Estimates, from a fitted model

For each compound: ML-estimated energy gap [electronvolts]; ML-estimated energy of formation [eV/atom]; ML-estimated highest phonon frequency [cm⁻¹]; ML-estimated bulk modulus [GPa]; ML-estimated volume per atom [Å³]
BaHgGeSeTe3 1.38, -0.75, 262, 24.3, 33.7
CrBi(SO3)3 2.57, -1.5, 1150, 34.9, 13.95
CsSbO(ONa)4 3.47, -1.8, 666, 50.0, 15.56
Rb0.16Cs1.84NbCuSe4 2.16, -1.1, 310, 18.2, 33.3
BiNdS5Sr2 1.78, -1.8, 310, 55, 25.8
Nb3Cl0.4Br0.6O7 3.02, -2.7, 921, 104, 14.81
Ca2V4(TeO6)3 2.58, -2.2, 932, 60, 13.65
Ga4H6I 3.85, -0.11, 2209, 14.0, 18.00
Sn0.96Al0.04Sb2Te4 0.37, -0.21, 170, 31.7, 31.9
Sr3Nd2TiTe4O17 3.47, -2.5, 802, 76, 15.11
cubic Pb0.95Sr0.05Se [Fm-3m, #225] 0.30, -0.56, 48.0, 51, 28.9
Cs2BaH4 4.12, -0.42, 838, 11.9, 26.7
AlCr(BO3)2 4.05, -2.8, 1257, 199, 8.47
Bi2Br2CrO11 2.68, -0.68, 940, 43.0, 14.83
Al2BiP2S7 2.27, -0.71, 640, 24.1, 23.8
Ti5S8 [C2/m] 0.21, -1.6, 385, 81, 17.73
Ga1.7Sn0.3O3 4.65, -2.2, 801, 168, 11.18
orthorhombic BSbPt [Pbca, #61] 0.72, -0.15, 588, 156, 16.06
Cu1.92O0.99B0.0072N0.0828 2.44, -0.53, 741, 102, 13.02
Si2.92Hf0.08N4 5.23, -1.2, 1091, 242, 10.79
Ge0.9Sn0.1O2 4.41, -1.9, 912, 140, 10.86
Ba2YGaSe0.05Te4.95 1.08, -1.5, 226, 32.5, 34.7
LiCdB3Pt3O12 2.19, -1.6, 1124, 124, 10.92
Mn0.2Zn0.8SiN2 3.93, -1.0, 968, 196, 10.88
KSmGeTe4 1.07, -0.9, 233, 19.2, 34.8
Ho1.94Sr0.06AlFeO6 2.61, -3.3, 740, 193, 10.95
Os0.5Ir0.5S2 1.14, -0.50, 457, 172, 15.93
Ag2Sn(PS3)2 2.23, -0.33, 586, 27.9, 21.8
Rb2Pt(BrO3)6 2.73, -0.33, 844, 21.2, 16.01
BaFe0.19Cu0.81SeF 2.04, -2.2, 294, 59, 20.5
Ba0.9Ca0.1CN2 3.80, -0.9, 2019, 63, 16.50
orthorhombic K2VAgO4 [Fddd, #70] 2.87, -1.9, 874, 39.0, 17.27